Estimated by a model fitted to DFT

With surrogate HSE06, we obtain for substitutional calcium on the hafnium sublattice paired with a manganese interstitial in monoclinic HfO2 a pair binding energy at total charge -2 of 0.36 eV.